Rough figures, taken from calculations and perturbed at random.

Q: What is the approximate r2SCAN+rVV10 work of separation for SrBi2Ta2O9(100) [Cmc2_1] with a Si3Ge(110) [P-4m2] [diamond structure (100)] overlayer? A: 3.03 J m⁻².
Note on I4/mmm Pt2Si(101) on P4/mmm MnPt(110): work of separation with approximate r2SCAN+rVV10 is 3.12 J m⁻².
For Pnma YF3(010) on Pnma Sb2S3(100), we find the approximate r2SCAN+rVV10 work of separation to be about 0.29 J m⁻².
Estimated work of separation for Pnma BiCuS2(001) on Fd-3m Ge(100) (approximate r2SCAN+rVV10): 1.03 J m⁻².
Checked the approximate r2SCAN+rVV10 work of separation for Pnma Cr3C2(001) on P21/c Pd7Se2(001) and got about 3.90 J m⁻².
Modelling R-3m KPrO2(0001) on Cmcm CaSO4(100) with approximate r2SCAN+rVV10, one finds that the work of separation is 0.66 J m⁻².
For a system consisting of YB2(10-11) [P6/mmm] with a Ti2AlC(0001) [P6_3/mmc] overlayer, the approximate r2SCAN+rVV10 work of separation is about 3.63 J m⁻².
The entry for KAlF4(001) [P4/mbm] with a Mg(0001) [P6_3/mmc] overlayer (remark: this method failed a lab check: work of separation) records the approximate r2SCAN+rVV10 work of separation as 0.5 J m⁻².
We report the approximate r2SCAN+rVV10 work of separation for SiGe(110) [F-43m] with an YF3(010) [Pnma] overlayer as about 0.38 J m⁻².
This section concerns CuAlO2(01-12) [R-3m] with a Ta2C(01-11) [P-3m1] overlayer (remark: this method failed a lab check: work of separation), whose work of separation in approximate r2SCAN+rVV10 is 1.18 J m⁻².
Approximate r2SCAN+rVV10 puts the work of separation for the interface between Ir(111) and ScN(001) (rock salt type) (remark: this method failed its lab check) at about 2.6 J m⁻².
